Calculated results with some random noise added

compound; symmetry; case; theory; remark; result
m-ZrO2; -; complex of Ca substituting for Zr and the Hf_Zr substitutional defect at nearest-neighbour separation; approximate HSE06; -; binding energy associated with Ca_Zr(-2) + Hf_Zr(0) → Ca_Zr–Hf_Zr(-2) 0.39 eV
Hf0.5Zr0.5O2 in hafnia's polar orthorhombic form, with Hf and Zr in alternate (001) planes; -; substitutional C on the O sublattice paired with a Ga_Hf substitution; approximate HSE06; -; pair binding energy at total charge +1 2.73 eV
InGaAs2; P-4m2; C atom at an interstitial site in charge state +2, ordered zinc-blende; approximate r2SCAN; -; diffusion barrier (within the (0 0 1) plane) 0.76 eV
Ga2O3; C2/m; interstitial Cl, q = +1, β-phase; approximate HSE06; -; hopping barrier for long-range diffusion (along [0 1 0]) 0.63 eV
wurtzite AlN; -; C on N's site next to Ge on Al's site; approximate HSE06; -; binding energy with the Fermi level at the conduction band's bottom -0.01 eV
diamond (C); -; S_C-Sn_C complex; approximate HSE06; -; binding energy (positive if they attract) (S_C(+1) + Sn_C(0) → S_C–Sn_C(+1)) -0.31 eV
monoclinic HfO2; -; substitutional F on the O sublattice next to La replacing a Hf atom; approximate HSE06; -; binding energy in the neutral charge state 5.28 eV
GaP; F-43m; Ge_int in the +2 charge state, zinc-blende; approximate HSE06; -; activation energy for migration (in all three dimensions) 0.99 eV
low quartz (SiO2); -; Ge-on-Si substitution in the first coordination shell of substitutional Mg on the Si site; approximate HSE06; "the host may rearrange around Ge_Si–Mg_Si(+2); the host may rearrange around Ge_Si–Mg_Si(+1)"; energy of the +2/+1 transition above the valence band top -0.15 eV
3C-SiC; F-43m; one P atom in place of a host Si atom adjacent to a single C vacancy; approximate HSE06; -; ε(+2/+1) referenced to the valence band edge 1.09 eV
LiTaO3; -; mobile interstitial Be, q = +2, rhombohedral; approximate r2SCAN; -; hopping barrier for long-range diffusion (within the (0 0 1) plane) 0.46 eV
fluorite CaF2; -; +2 state of W atom at an interstitial site; approximate HSE06; "4 of the search's elastic bands or relaxations gave no result, which could hide a lower path; r2SCAN's barrier changed by -0.58 eV from the smaller supercell to the larger, so it may not be converged in the cell's size; The program warned of excitonic_instability at the lowest form or on the highest hop, so an electronic state may not be the lowest; At the highest saddle the closed shell isn't the lowest electronic state"; migration energy (in all three dimensions) 3.76 eV
diamond-cubic Ge; Fd-3m; interstitial O paired with interstitial O; approximate HSE06; -; binding energy (positive if they attract) (Fermi level at the conduction band's bottom) 0.63 eV
2H-MoS2; -; Ta occupying one Mo site in the first coordination shell of C substituting for S; approximate HSE06; -; binding energy (positive if they attract) (between neutral defects) -0.17 eV
wurtzite GaN; -; O replacing a N atom beside Li replacing a Ga atom; approximate HSE06; -; 0/-1 thermodynamic level (from VBM) 0.92 eV
bixbyite Y2O3; -; complex of a Hf atom occupying an Y site and the O vacancy; approximate HSE06; at or just beyond a band edge in HSE06; -2/-3 thermodynamic level (from VBM) 6.35 eV